Estimates for ideal, clean interfaces

## Im-3m Nb(110) on Cmcm Hf3AlN(010)
ML-r2SCAN+rVV10 results
interface separation energy: 4 J/m^2

## ScSi(010) on TaSi2(0001)
ML-r2SCAN+rVV10 results
interface separation energy: 3.2 J/m^2

## F-43m CuBr(100) on F-43m AlP(110)
ML-r2SCAN+rVV10 results
interface separation energy: 1.1 J/m^2

## VIr3(111) on B6As(0001)
ML-r2SCAN+rVV10 results
remark: this method failed a lab check: work of separation
interface separation energy: 4.3 J/m^2

## TiGa3(001) on Ag(100)
ML-r2SCAN+rVV10 results
interface separation energy: 2.2 J/m^2

## Co2MnGa(110) on Nd2O2Te(103)
ML-r2SCAN+rVV10 results
remark: this method failed a lab check: work of separation
interface separation energy: 1.5 J/m^2

## Nb3Si(100) on CdP2(010)
ML-r2SCAN+rVV10 results
remark: this method failed a lab check: work of separation
interface separation energy: 2.8 J/m^2

## ScAl3(111) on Ag2SO4(001)
ML-r2SCAN+rVV10 results
remark: this method failed a lab check: work of separation
interface separation energy: 1.9 J/m^2